Compound	Space group	Functional	Static permittivity
orthorhombic CuF<sub>2</sub>	Cmce	ML-PBEsol+U	6.38
triclinic Na<sub>2</sub>Mg(NO<sub>3</sub>)<sub>2</sub>·2H<sub>2</sub>O	P-1	ML-r2SCAN and r2SCAN+rVV10	4.98
monoclinic K<sub>3</sub>PuF<sub>7</sub>	Cm	ML-DFT-r2SCAN	6.6
Ge5Te2S8	P-4	ML-r2SCAN and PBEsol+U	8.6
Sn2Mo3O8	R3m	ML-DFT-r2SCAN	14.3
triclinic SrSc<sub>2</sub>(SO<sub>3</sub>)<sub>4</sub>	P-1	ML-r2SCANh	9.8
tetragonal LiUO<sub>2</sub>(AsO<sub>4</sub>)·4H<sub>2</sub>O	P4/n	ML-r2SCAN and r2SCAN+rVV10	6.00
triclinic ZnSnF<sub>4</sub>	P-1	ML-DFT-r2SCAN	28.4
CaMgTe2	R32	ML-DFT-r2SCAN	15.4
rhombohedral Fr<sub>4</sub>HgSb<sub>2</sub>	R-3m	ML-r2SCAN and r2SCAN+rVV10	9.0
orthorhombic SrCuPt<sub>2</sub>O<sub>6</sub>	Cmcm	ML-DFT-r2SCAN	10.3
ScFeCu2Si2O9	P2/m	ML-r2SCAN+U and HSE06	10.3
SrCo(TeO4)(OH)	P3m1	ML-r2SCAN and HSE06	11.3
triclinic NiC<sub>7</sub>N<sub>6</sub>O<sub>2</sub>	P-1	ML-r2SCAN+rVV10 and HSE06	3.62
SrGaSbO5	C2/c	ML-r2SCAN+U, with HSE06's ε∞	10.8
pyrochlore Tm<sub>2</sub>Mn<sub>2</sub>O<sub>7</sub>	-	ML-r2SCAN+U and HSE06	19.8
triclinic Lu<sub>5</sub>La<sub>11</sub>O<sub>24</sub>	P1	ML-DFT-r2SCAN	17.1
Li2H6C4Cl2O	R3	ML-DFT-HSE06	3.90
Cs3MnCr2Cl9	C2/c	ML-r2SCAN+U+rVV10 and HSE06	6.9
monoclinic Sb<sub>2</sub>SiSe<sub>5</sub>	C2/m	ML-PBEsol+U	30.0
monoclinic NaAuI<sub>4</sub>	C2/c	ML-r2SCAN+D4	9.3
tetragonal BeCuP<sub>4</sub>	P4<sub>1</sub>	ML-r2SCANh	11.2
monoclinic Ag<sub>2</sub>SiS<sub>3</sub>	Cc	ML-DFT-r2SCAN	9.5
Bi2W3N4O20	P-3	ML-DFT-r2SCAN	20.6